A fitted model's guesses for possibly hypothetical materials (not calculations).

Formula; Space group; System; Method; Mean κ_lat at room temperature with no phonon–isotope scattering (r2SCAN phonon BTE) [W/mK]
RbTlGa2Se3; C2/m; temperature: 300; ML-r2SCAN+rVV10; 0.61